Neural-network predictions for known or invented materials (not first-principles results)

We ran ML-r²SCAN+rVV10 on Ba2P (space group No. 139) and found that its optical absorption per unit volume of a small spherical particle in water between 700 and 1350 nm is 5.74 μm²/μm³.

We ran ML-DFT (r2SCAN) on YBiAsPd5 (space group No. 59) and found that its optical absorption per unit volume of a small spherical particle in water between 700 and 1350 nm is 5.84 μm²/μm³.

When PdTe6Si2 (space group No. 189) is calculated with ML-DFT (r2SCAN), the optical absorption per unit volume of a small spherical particle in water between 700 and 1350 nm is 4.96 μm²/μm³.

When Ir6Ca5 (space group No. 65) is calculated with ML-DFT (r2SCAN), the optical absorption per unit volume of a small spherical particle in water between 700 and 1350 nm is 6.20 μm²/μm³.

When CuNi3 (space group No. 65) is calculated with ML-DFT (r2SCAN), the optical absorption per unit volume of a small spherical particle in water between 700 and 1350 nm is 3.51 μm²/μm³.

When Zn2CoZr3 (space group No. 123) is calculated with ML-DFT (r2SCAN), the optical absorption per unit volume of a small spherical particle in water between 700 and 1350 nm is 4.62 μm²/μm³.

When Ni6TiSi (space group No. 225) is calculated with ML-DFT (r2SCAN), the optical absorption per unit volume of a small spherical particle in water between 700 and 1350 nm is 2.32 μm²/μm³.

When La2GeBa (space group No. 123) is calculated with ML-DFT (r2SCAN), the optical absorption per unit volume of a small spherical particle in water between 700 and 1350 nm is 6.64 μm²/μm³.

We ran ML-DFT (r2SCAN) on Ba2CuAl4Ge3 (space group P-4m2) and found that its optical absorption per unit volume of a small spherical particle in water between 700 and 1350 nm is 5.00 μm²/μm³.

When Sn2InNiBa (space group No. 119) is calculated with ML-DFT (r2SCAN), the optical absorption per unit volume of a small spherical particle in water between 700 and 1350 nm is 5.38 μm²/μm³.

When Mo2Yb2B2C (space group No. 12) is calculated with ML-DFT (r2SCAN), the optical absorption per unit volume of a small spherical particle in water between 700 and 1350 nm is 5.99 μm²/μm³.

When La4ScZnP8Pt6 (space group No. 187) is calculated with ML-DFT (r2SCAN), the optical absorption per unit volume of a small spherical particle in water between 700 and 1350 nm is 7.01 μm²/μm³.

When Hf3Nb3N (space group Fd-3m) is calculated with ML-DFT (r2SCAN), the optical absorption per unit volume of a small spherical particle in water between 700 and 1350 nm is 4.01 μm²/μm³.

We ran ML-DFT (r2SCAN) on AuW7IrIn7Ca2Ba2 (space group No. 47) and found that its optical absorption per unit volume of a small spherical particle in water between 700 and 1350 nm is 4.59 μm²/μm³.

When ZnRuV2 (space group No. 123) is calculated with ML-DFT (r2SCAN), the optical absorption per unit volume of a small spherical particle in water between 700 and 1350 nm is 3.34 μm²/μm³.

When Pt2Cu27In28Mg4 (space group No. 46) is calculated with ML-DFT (r2SCAN), the optical absorption per unit volume of a small spherical particle in water between 700 and 1350 nm is 2.56 μm²/μm³.

When Y2PdPt (space group P21/m) is calculated with ML-DFT (r2SCAN), the optical absorption per unit volume of a small spherical particle in water between 700 and 1350 nm is 7.25 μm²/μm³.

We ran ML-DFT (r2SCAN) on Ba3Si10Ge5Pt3 (space group No. 99) and found that its optical absorption per unit volume of a small spherical particle in water between 700 and 1350 nm is 5.52 μm²/μm³.

We ran ML-DFT (r2SCAN) on Ru5Sn2In3Hf10 (space group No. 187) and found that its optical absorption per unit volume of a small spherical particle in water between 700 and 1350 nm is 4.84 μm²/μm³.

We ran ML-DFT (r2SCAN) on Si2CrIr3 (space group No. 123) and found that its optical absorption per unit volume of a small spherical particle in water between 700 and 1350 nm is 3.91 μm²/μm³.

When GaBe3Y9Te9S (space group No. 65) is calculated with ML-r²SCAN+rVV10, the optical absorption per unit volume of a small spherical particle in water between 700 and 1350 nm is 10.6 μm²/μm³.

When Ta2Sc4N7 (space group No. 185) is calculated with ML-r²SCAN+rVV10, the optical absorption per unit volume of a small spherical particle in water between 700 and 1350 nm is 5.77 μm²/μm³.

When Al4Ga4Mn4Y (space group No. 139) is calculated with ML-DFT (r2SCAN), the optical absorption per unit volume of a small spherical particle in water between 700 and 1350 nm is 5.62 μm²/μm³.

When Ga2AgCu2Sc (space group No. 164) is calculated with ML-DFT (r2SCAN), the optical absorption per unit volume of a small spherical particle in water between 700 and 1350 nm is 4.35 μm²/μm³.

When Y2V12As2Pd3S26 (space group No. 25) is calculated with ML-DFT (r2SCAN), the optical absorption per unit volume of a small spherical particle in water between 700 and 1350 nm is 5.15 μm²/μm³.

We ran ML-DFT (r2SCAN) on InHoGe (space group No. 38) and found that its optical absorption per unit volume of a small spherical particle in water between 700 and 1350 nm is 4.35 μm²/μm³.

When ZnIr4Ca2Si3 (space group No. 115) is calculated with ML-DFT (r2SCAN), the optical absorption per unit volume of a small spherical particle in water between 700 and 1350 nm is 4.98 μm²/μm³.

We ran ML-DFT (r2SCAN) on La2MgZn (space group P4/mmm) and found that its optical absorption per unit volume of a small spherical particle in water between 700 and 1350 nm is 4.92 μm²/μm³.

When LaRh8 (space group No. 139) is calculated with ML-DFT (r2SCAN), the optical absorption per unit volume of a small spherical particle in water between 700 and 1350 nm is 2.38 μm²/μm³.

We ran ML-DFT (r2SCAN) on Pt2AgCu3Zn11Zr (space group No. 99) and found that its optical absorption per unit volume of a small spherical particle in water between 700 and 1350 nm is 3.50 μm²/μm³.

When Rh3Co8V4Se3S6 (space group No. 69) is calculated with ML-DFT (r2SCAN), the optical absorption per unit volume of a small spherical particle in water between 700 and 1350 nm is 4.06 μm²/μm³.

When In3Te (space group No. 44) is calculated with ML-r²SCAN+rVV10, the optical absorption per unit volume of a small spherical particle in water between 700 and 1350 nm is 4.01 μm²/μm³.